Estimated by a model fitted to DFT

Q: What does surrogate r²SCAN+rVV10 give for L12-ordered CuAu3(111)/hexagonal Nb3S4(10-10)?
A: The work of separation is 1.6 J/m².

Task: estimate the surrogate r²SCAN+rVV10 result for an Au(001)/CoSi2(111) stack (remark: this method has passed no lab check, and failed one on pairs that react).
Answer: work of separation 2.7 J/m²

Q: What does surrogate r²SCAN+rVV10 give for Pm-3m ErMg(111) on Pnma ThSe2(100) (remark: this method failed a lab check: work of separation)?
A: The work of separation is 2 J/m².

Task: estimate the surrogate r²SCAN+rVV10 result for P-Ti3AlC(100)/tetragonal ZnGeAs2(110) (remark: this method failed a lab check: work of separation).
Answer: work of separation 2.2 J/m²